Q: What does ML-r2SCAN+rVV10 with HSE06 band edges give for Au(100)/1L TiS3 (remark: this method failed a lab check)?
A: The n-type barrier height is 0.25 eV.

Q: What does ML-r2SCAN+rVV10 with HSE06 band edges give for monolayer WSe2 on Ca2N (remark: this method failed a lab check)?
A: The n-type barrier height is 0.58 eV.

Q: What does ML-r2SCAN+rVV10 with HSE06 band edges give for Pd(110)/1L InSe (remark: this method failed a lab check)?
A: The n-type barrier height is 0.66 eV.

Q: What does ML-r2SCAN+rVV10 with HSE06 band edges give for Tl(0001)/1L GaS (remark: this method failed a lab check)?
A: The n-type barrier height is 0.32 eV.